Surrogate-model predictions

compound; theory; remark; work of separation [J/m²]
Pm-3m HoHg(100) on Fm-3m CaO(100); surrogate r2SCAN+rVV10; this method failed a lab check: work of separation; 1.1
TmAu(110)/TiN(100) junction; surrogate r2SCAN+rVV10; -; 1.8
Nb(100)/Co2MnSi(111) junction; surrogate r2SCAN+rVV10; -; 4.9
CuAu3(111)/tetragonal MoO2(101) junction; surrogate r2SCAN+rVV10; -; 1.8
β-gallia-structured Ga2O3(100) covered by Li(110); surrogate r2SCAN+rVV10; this method failed a lab check: a work of adhesion's change between two substrates; 1.5
MnIr(112)/TlCl(100) junction; surrogate r2SCAN+rVV10; this method failed a lab check: work of separation; 0.8
YPt3(100)/Zn(0001) junction; surrogate r2SCAN+rVV10; -; 3.3
Nb2AlC(0001)/ScSi(111) junction; surrogate r2SCAN+rVV10; -; 3.9